Estimated by a model fitted to DFT

1. baddeleyite-type HfO2, Co_i–H_i: estimated hybrid DFT (HSE06) (remark: shallow levels aren't counted) charge-state transition level (0/−1) referenced to the VBM 4.49 eV